Estimated by a model fitted to DFT

Crystal, Symmetry, Case, Functional, Remark, Result
monoclinic HfO2, -, H atom at an interstitial site beside Re substituting for Hf, ML-predicted HSE06, -, binding energy with pair and constituents neutral 1.87 eV
sinoite (Si2N2O), -, As on Si's site next to N on O's site, surrogate HSE06, -, "energy lowering upon pairing, As_Si(+1) + N_O(0) → As_Si–N_O(+1) 0.48 eV"
Al2O3, -, "+3 state of the interstitial W atom, corundum", ML-r2SCAN, -, migration energy 3.63 eV
baddeleyite (ZrO2), -, Sr on Zr's site next to interstitial Cl, estimated HSE06, -, binding energy (positive if they attract) (Sr_Zr(-2) + Cl_i(-1) → Sr_Zr–Cl_i(-3)) 0.36 eV
β-Ga2O3, -, nearest-neighbour pair of a single In atom replacing Ga and substitutional Ta on the Ga site, ML-estimated HSE06, -, binding energy (positive if they attract) (In_Ga(0) + Ta_Ga(+1) → In_Ga–Ta_Ga(+1)) 0.04 eV
zinc-blende CdTe, -, nearest-neighbor pair of Mo replacing a Cd atom and an I_Te substitution, ML-estimated HSE06, -, pair binding energy at total charge +1 0.26 eV
zinc-blende GaSb, F-43m, single Ni interstitial adjacent to substitutional P on the Ga site, ML-HSE06, shallow levels aren't counted, (+2/0) level measured from the valence band maximum 0.3 eV
"SiGe, ordered as zinc blende (the real alloy is random)", -, Sn-on-Ge substitution as a nearest neighbour of O substituting for Si, surrogate HSE06, shallow levels aren't counted, position of the +1/0 level above the VBM 0.28 eV
C, Fd-3m, nearest-neighbor pair of a Br atom occupying a C site and Bi substituting for C, ML-predicted HSE06, -, binding energy (positive if they attract) (Bi_C(+1) + Br_C(+1) → Bi_C–Br_C(+2)) 0.49 eV
diamond cubic Si, -, nearest-neighbour pair of an empty Si lattice site and the C_i defect, ML-predicted HSE06, -, Fermi-level-dependent binding energy at the conduction band's bottom 2.72 eV
4H-SiC, -, Al replacing a C atom paired with P in place of one Si atom, ML-predicted HSE06, -, charge-conserving binding energy for Al_C(+1) + P_Si(+1) → Al_C–P_Si(+2) 0.46 eV
w-AlN, -, first-neighbour pair formed by Zn at a site normally held by Al and Cd at a site normally held by Al, estimated HSE06, shallow levels aren't counted, energy of the -1/-2 transition above the valence band top 1.74 eV